Estimated by a model fitted to DFT

Calculations on vanadium (V, which isn't a vacancy) on Si's site next to interstitial Be in 4H-SiC in P63mc with ML-predicted HSE06 (remark: shallow levels aren't counted) yield a transition level above valence band (+1/-1) of 2.55 eV.